A fitted model's guesses for real and hypothetical materials:

P3̄m1 La₂O₂S(011̄1)/P6₃/mmc WSe₂(0001) | ML-r2SCAN+rVV10 (remark: this method failed a lab check) | ideal work of separation: 0.4 J/m2
Fm3̄m Na₂Te(111)/I4/mmm Cs₂HgO₂(001), fit 2 | ML-r2SCAN+rVV10 (remark: this method failed a lab check) | ideal work of separation: 0.4 J/m2
F4̄3m CdTe(110)/Pbcn V₂C(110), fit 2 | ML-r2SCAN+rVV10 (remark: this method failed a lab check) | ideal work of separation: 2.4 J/m2
I4/mmm Sr₂TiO₄(001)/I4̄2d CuBS₂(101) | ML-r2SCAN+rVV10 (remark: this method failed a lab check) | ideal work of separation: 0.9 J/m2
Fm-3m SrO(100) on R-3m Sb2Te2Se(0001) | ML-r2SCAN+rVV10 (remark: this method failed a lab check) | ideal work of separation: 0.4 J/m2
P6₃mc CdS(101̄0)/Fd3̄m Sn(111) | ML-r2SCAN+rVV10 (remark: this method failed a lab check) | ideal work of separation: 0.9 J/m2
P21/c MoO2(100) on P-4m2 Ga2AsP(100) [zincblende (110)] | ML-r2SCAN+rVV10 (remark: this method failed a lab check) | ideal work of separation: 0.8 J/m2
R3̄ ZnTiO₃(101̄4)/R3c TlAlO₃(112̄0) | ML-r2SCAN+rVV10 (remark: this method failed a lab check) | ideal work of separation: 2.0 J/m2
P3̄m1 Mg₃Sb₂(0001)/P6₃mc GaN(101̄0) | ML-r2SCAN+rVV10 (remark: this method failed a lab check) | ideal work of separation: 1.6 J/m2
C2/m CuAl(112̄)/Im3̄m W(100) | ML-r2SCAN+rVV10 (remark: this method failed a lab check) | ideal work of separation: 4.7 J/m2
Fm3̄m Au(111)/Pnma BaBr₂(001) | ML-r2SCAN+rVV10 (remark: this method failed a lab check) | ideal work of separation: 0.5 J/m2
Pnma LaYO3(100) on P4/nmm BaHfN2(001) | ML-r2SCAN+rVV10 (remark: this method failed a lab check) | ideal work of separation: 0.7 J/m2
Pm3̄m TiIr₃(110)/Pm3̄m VTc(110), fit 4 | ML-r2SCAN+rVV10 (remark: this method failed a lab check) | ideal work of separation: 5.7 J/m2
F4̄3m GaSb(110)/P2₁/c Ba₂TiO₄(001) | ML-r2SCAN+rVV10 (remark: this method failed a lab check) | ideal work of separation: 0.6 J/m2
I4₁/a HfGeO₄(001)/P6₃mc InN(101̄0) | ML-r2SCAN+rVV10 (remark: this method failed a lab check) | ideal work of separation: 1.1 J/m2
C2/m Al₂O₃(100)/Cmcm SnSe(010) | ML-r2SCAN+rVV10 (remark: this method failed a lab check) | ideal work of separation: 0.4 J/m2